# Machine-learning estimates for known or invented materials (not calculations)

[an ML model of a dielectric-dependent hybrid with spin–orbit coupling] lanthanum gallate/K0.5Ag0.5Ta0.5Nb0.5O3 heterostructure, (001) orientation, at the in-plane lattice constant of SrTiO3 (remark: this method failed a lab check): conduction-band offset (second layer minus the first layer) = -2.4 eV
[an ML model of a dielectric-dependent hybrid with spin–orbit coupling] PbGeO3/LaInS3 on Ba0.5Pb0.5TiO3(001) (remark: this method failed a lab check): conduction-band offset (second layer minus the first layer) = 2.6 eV